compound; symmetry; system; method; remark; result
Sc₄Ru₂N₁₁; P-1; -; ML-r²SCAN; -; highest lattice vibrational frequency 1542 cm⁻¹
ZnGa₂Te₃Se; P1; -; ML-r²SCAN+rVV10 and r²SCAN; -; maximum shear piezoelectric coefficient d 2.96 pC/N
RbAuH3; I4/mmm; -; ML-r²SCAN shifted to the HSE06 gap; -; predicted onset–gap separation (E_onset − E_gap) 0.029 eV
LaNi₂Ge₂; P4/nmm; -; ML-r²SCAN; probably metallic, and in good metals electrons carry most of the heat; minimum lattice thermal conductivity 0.84 W/(m K)
MgPd₂Pt₅; I4/mmm; -; ML-r²SCAN; -; L* 87.6
Ti₂Fe₂IrPtAl₂; P-4m2; -; ML-r²SCAN; -; product of electrical resistivity ρ and carrier mean free path λ 23.5 ×10⁻¹⁶ Ω m²
MnTiO₄; P2₁/c; -; ML-r²SCAN+U; -; predicted change in band gap per unit volumetric strain -4.08 eV
Pt5Al6; Immm; -; ML-r²SCAN; -; unscreened free-electron (Drude) plasma energy 5.02 eV
Tm₂CuTc₆Te₅Se₈; R-3; -; ML-r²SCAN; -; elastic constant C11 108 GPa
K4EuSb2S8; Ibam; -; ML-r²SCAN+rVV10; -; elastic constant C13 16 GPa
Ni₂InSn₂Sb; R-3m; -; ML-r²SCAN; -; interband part of Im ε(ω) at a photon energy of 1.5 eV 24.4
AlIr₃; I4/mmm; -; ML-r²SCAN; -; DOS at the Fermi level 0.521 per eV per atom
V3Ni4As4; Pm; -; ML-r²SCAN; -; reflectance at a wavelength of 550 nm 49.5 %
MgMnIr₇; Pmm2; -; ML-r²SCAN; -; lattice vibrational free energy at 100 K 25.8 meV atom⁻¹
ZnPSeTe₂; C2/m; -; ML-r²SCAN and r²SCAN+rVV10; -; birefringence Δn 0.858
Co5AlO8; R-3m; -; ML-r²SCAN+U; -; band gap pressure coefficient 1 meV/GPa
Ra₂Hg₃Pd₇O₁₄; C2/m; -; ML-r²SCAN; -; elastic constant C33 157 GPa
LuIr₃Sn₂; P6mm; -; ML-r²SCAN; -; Poisson's ratio 0.297
Sr₃HfO₂F₆; P-3m1; -; ML-r²SCAN+rVV10; -; mh* along c 9.8 m₀
Ba₄Sb₄S₁₁; Pnnm; at 300 kelvin; ML-r²SCAN+rVV10; -; median τph (heat carriers) 10.2 ps
Y₂Mg₂P₁₂RhAu₂; Cm; -; ML-r²SCAN; -; interband part of Im ε(ω) at a photon energy of 1.25 eV 7.0
Ba₃Ra₃Cu₂Pb₂O₁₂; P2₁; -; ML-r²SCAN; -; effective hole mass for density of states calculations 2.42 m₀
Ba₂AuBi₂; Cmc2₁; -; ML-r²SCAN+rVV10; -; elastic constant C11 64 GPa
NiAu2Zn3; P4/mmm; -; ML-r²SCAN; -; longitudinal elastic wave velocity (vl) 3.76 km s⁻¹